Surrogate-model predictions

Mo2GaC(0001)/SrAg5(0001); ML-estimated r2SCAN+rVV10; work of separation 2.88 J/m²
CuInSe2(110)/KDyS2(10-14); ML-estimated r2SCAN+rVV10; work of separation 0.53 J/m²
Pt(111)/AgGaTe2(110); ML-estimated r2SCAN+rVV10 (remark: this method failed a lab check: work of separation); work of separation 2 J/m²
PrMg2(110)/CoO(100); ML-estimated r2SCAN+rVV10 (remark: this method failed a lab check: work of separation); work of separation 1.68 J/m²
Tm2O2S(0001)/CaZn2As2(10-11); ML-estimated r2SCAN+rVV10; work of separation 0.69 J/m²
P-4m2 AlGaAs2(100) [zincblende (110)] on F-43m LiZnP(110); ML-estimated r2SCAN+rVV10; work of separation 1.72 J/m²
Re(0001)/Li(111); ML-estimated r2SCAN+rVV10; work of separation 2.5 J/m²
ScS(100)/Mg(0001); ML-estimated r2SCAN+rVV10; work of separation 0.85 J/m²
Im-3m W(110) on P-6m2 GaSe(0001); ML-estimated r2SCAN+rVV10 (remark: this method failed a lab check: work of separation); work of separation 0.98 J/m²
Ba3P2O8(0001)/Rb2S(111); ML-estimated r2SCAN+rVV10; work of separation 0.8 J/m²
F-43m AlSb(110) on I-43d Sc4C3(110); ML-estimated r2SCAN+rVV10; work of separation 1.72 J/m²
Sn(101)/TaB(001); ML-estimated r2SCAN+rVV10; work of separation 2.73 J/m²
Pm-3m PrHg(110) on Pnma Co2Si(100); ML-estimated r2SCAN+rVV10; work of separation 3.58 J/m²
I41md NbAs(101) on R-3m Cs2O(0001); ML-estimated r2SCAN+rVV10 (remark: this method failed a lab check: work of separation); work of separation 0.75 J/m²
Nb2B3(010)/TaSi2(10-10); ML-estimated r2SCAN+rVV10; work of separation 3.97 J/m²
MgPdF6(0001)/hexagonal MoTe2(0001); ML-estimated r2SCAN+rVV10; work of separation 0.64 J/m²
Zr5Ge3(0001)/Bi(0001); ML-estimated r2SCAN+rVV10; work of separation 1.98 J/m²
Th(100)/TlBiS2(01-12); ML-estimated r2SCAN+rVV10 (remark: this method failed a lab check: work of separation); work of separation 2.42 J/m²
TiAl(101) on ZrSiO4(100) (zircon structure); ML-estimated r2SCAN+rVV10 (remark: this method failed a lab check: a work of adhesion's change between two substrates); work of separation 1.34 J/m²
YCu5(10-10)/AgTcO4(001); ML-estimated r2SCAN+rVV10 (remark: this method failed a lab check: work of separation); work of separation 3.25 J/m²
PaIr3(100)/RuO2(110); ML-estimated r2SCAN+rVV10; work of separation 3.51 J/m²
TmMg(100)/HoNiSb(110); ML-estimated r2SCAN+rVV10 (remark: this method failed a lab check: work of separation); work of separation 2.38 J/m²
Sr(001) on SrO(110) (rock salt structure); ML-estimated r2SCAN+rVV10 (remark: this method failed a lab check: a work of adhesion's change between two substrates); work of separation 1.13 J/m²
Fm-3m Ir(110) on Pnma Pt3Ge2(100); ML-estimated r2SCAN+rVV10; work of separation 4.25 J/m²